{"compound": "Sr2NiSeO5", "space_group": "Cc", "method": "ML-r2SCAN+U", "DOS effective mass md* of the conduction band [m0]": 3}
{"compound": "C6H14Cl6S2Pt", "space_group": "R-3m", "method": "ML-r2SCAN+rVV10", "DOS effective mass md* of the conduction band [m0]": 5}
{"compound": "Sr4N2FBr", "space_group": "R-3m", "method": "ML-r2SCAN+rVV10", "DOS effective mass md* of the conduction band [m0]": 0.5}
{"compound": "SnNa2GeN2", "space_group": "P-1", "method": "ML-r2SCAN+rVV10", "DOS effective mass md* of the conduction band [m0]": 0.6}
{"compound": "SrTl3Rb3Br8", "space_group": "R-3m", "method": "ML-r2SCAN+rVV10", "DOS effective mass md* of the conduction band [m0]": 0.7}
{"compound": "IrAsS", "space_group": "P213", "method": "ML-r2SCAN", "DOS effective mass md* of the conduction band [m0]": 1.7}
{"compound": "LiInBaO3", "space_group": "P21212", "method": "ML-r2SCAN", "DOS effective mass md* of the conduction band [m0]": 0.4}
{"compound": "Na2O", "space_group": "Fm-3m", "method": "ML-r2SCAN+rVV10", "DOS effective mass md* of the conduction band [m0]": 0.4}
{"compound": "ordered K2Se0.5S2.5", "space_group": "P-1", "method": "ML-r2SCAN", "DOS effective mass md* of the conduction band [m0]": 1.7}
{"compound": "Nb4TaNi4Sb3O24", "space_group": "Cmm2", "method": "ML-r2SCAN+U", "DOS effective mass md* of the conduction band [m0]": 1.2}
{"compound": "(H3O)UVO6", "space_group": "P21/c", "method": "ML-r2SCAN+rVV10", "DOS effective mass md* of the conduction band [m0]": 10}
{"compound": "PdC6N4H8Cl2", "space_group": "P-1", "method": "ML-r2SCAN+rVV10", "DOS effective mass md* of the conduction band [m0]": 8}
{"compound": "Al2LiO2N", "space_group": "Cmc21", "method": "ML-r2SCAN+rVV10", "DOS effective mass md* of the conduction band [m0]": 0.4}
{"compound": "Na4AlCr3O8", "space_group": "P2/m", "method": "ML-r2SCAN+U", "DOS effective mass md* of the conduction band [m0]": 4}
{"compound": "MnTiAs2O8", "space_group": "P21/m", "method": "ML-r2SCAN+U", "DOS effective mass md* of the conduction band [m0]": 6}
{"compound": "CsIBr4", "space_group": "I4/mcm", "method": "ML-r2SCAN+rVV10", "DOS effective mass md* of the conduction band [m0]": 2.6}
{"compound": "V3CaSr2F16", "space_group": "Pc", "method": "ML-r2SCAN+U", "DOS effective mass md* of the conduction band [m0]": 16}
{"compound": "KCa2Si3O9H", "space_group": "P-1", "method": "ML-r2SCAN", "DOS effective mass md* of the conduction band [m0]": 0.5}
{"compound": "ZnInGaTe3S", "space_group": "P1", "method": "ML-r2SCAN+rVV10", "DOS effective mass md* of the conduction band [m0]": 0.3}
{"compound": "BiBa3Na3As2", "space_group": "P-62m", "method": "ML-r2SCAN+rVV10", "DOS effective mass md* of the conduction band [m0]": 0.3}
{"compound": "AsCrPtO6", "space_group": "Cc", "method": "ML-r2SCAN+U", "DOS effective mass md* of the conduction band [m0]": 3}
{"compound": "ReTlTeBr4O2", "space_group": "C2/m", "method": "ML-r2SCAN+rVV10", "DOS effective mass md* of the conduction band [m0]": 2.1}
{"compound": "RaSb2O6", "space_group": "P4/m", "method": "ML-r2SCAN", "DOS effective mass md* of the conduction band [m0]": 0.3}
{"compound": "Nb4Ca2Rb3CsO14", "space_group": "R-3m", "method": "ML-r2SCAN", "DOS effective mass md* of the conduction band [m0]": 1.5}
{"compound": "Bi3ScAcK5S10", "space_group": "C2/m", "method": "ML-r2SCAN+rVV10", "DOS effective mass md* of the conduction band [m0]": 1.1}
{"compound": "V2Cu2BaO8", "space_group": "P32", "method": "ML-r2SCAN", "DOS effective mass md* of the conduction band [m0]": 14}
{"compound": "Rb4CeY3S8", "space_group": "R-3m", "method": "ML-r2SCAN+rVV10", "DOS effective mass md* of the conduction band [m0]": 0.8}
{"compound": "AgNa2Sb", "space_group": "Cmcm", "method": "ML-r2SCAN+rVV10", "DOS effective mass md* of the conduction band [m0]": 0.6}
{"compound": "C14H14CdN4O4", "space_group": "Iba2", "method": "ML-r2SCAN+rVV10", "DOS effective mass md* of the conduction band [m0]": 8}
{"compound": "C2H6N10", "space_group": "P-1", "method": "ML-r2SCAN+rVV10", "DOS effective mass md* of the conduction band [m0]": 10}
{"compound": "Li2FeF4", "space_group": "Cmmm", "method": "ML-r2SCAN+U", "DOS effective mass md* of the conduction band [m0]": 6}
{"compound": "InRuKH6", "space_group": "P312", "method": "ML-r2SCAN", "DOS effective mass md* of the conduction band [m0]": 1.7}